Compound; Space group; Case; Theory; Remark; Result
4H-SiC–a-Ge0.6Ca0.4O1.6 interface; -; -; ML-r²SCAN with hybrid band edges; "a learned potential made the glass; this method failed a lab check"; electron barrier height 0.0 eV
Ca2Mg3O5; Amm2; carriers: both; ML-HSE06 with spin-orbit coupling where it matters, over all directions; -; effective mass of electrons 0.5 mₑ
In5Pd2Pb; I4/mcm; neutral vacancy on the palladium sublattice (V_Pd), Pd-rich limit; ML-r²SCAN; -; E_form 1.1 eV
TlGa6SnI12; R-3; -; ML-r²SCAN and r²SCAN+rVV10; -; static dielectric constant ε_0 18
HfTi3IBr3N4; Pnnm; (101) surface; ML-r²SCAN; -; ionisation energy 6.0 eV
amorphous Si78Fe18Ba4 oxynitride with 59% N; -; -; ML-r²SCAN+rVV10; a learned potential made the glass; per-atom formation energy -1.7 eV/atom
Lu2Nb2Ag3Al; P-4m2; -; ML-PBEsol; -; bulk modulus B_0 112 GPa
SrSn3Se2S2; R3; -; ML-HSE06; -; ε_∞ 10